Estimated by a model fitted to DFT

| crystal | method | remark | ideal work of separation [J m-2] |
|---|---|---|---|
| film of hexagonal Co(10$\bar{1}$1) on Pt(110) | ML-r²SCAN+rVV10 | - | 4.34 |
| film of PtTe(0001) on Cu$_{3}$Au(111) | ML-r²SCAN+rVV10 | - | 1.34 |
| P63/mmc Ti(0001) on Pm-3m TbZn(100) | ML-r²SCAN+rVV10 | - | 3.43 |
| film of MoSi$_{2}$(110) on Ru$_{5}$Si$_{3}$(010) | ML-r²SCAN+rVV10 | - | 4.18 |
| film of NiSb$_{2}$(010) on Mo$_{3}$Ge(100) | ML-r²SCAN+rVV10 | - | 2.62 |
| Pm-3m ScPt3(110) on Fm-3m InTe(110) | ML-r²SCAN+rVV10 | - | 2.6 |
| film of Ti$_{2}$AlN(0001) on CdZnTe$_{2}$(100) [zincblende (110)] | ML-r²SCAN+rVV10 | this method failed a lab check: work of separation | 2.34 |
| Cmce Ga(111) on Pnma AlO2H(100) | ML-r²SCAN+rVV10 | this method failed a lab check: work of separation | 0.42 |
| V(110) on top of Ta-terminated aluminium diboride-type TaB$_{2}$(0001) | ML-r²SCAN+rVV10 | this method has passed no lab check, and failed one on pairs that react | 5.51 |
| P-4m2 AlGaAs2(100) [zincblende (110)] on I-42d MgGeP2(001) | ML-r²SCAN+rVV10 | - | 1.6 |
| P63/mmc SrIn2P2(0001) on Fm-3m ThO2(111) | ML-r²SCAN+rVV10 | - | 0.77 |
| I-4 Ni3P(110) on P42/m PdS(001) | ML-r²SCAN+rVV10 | this method failed a lab check: work of separation | 1.77 |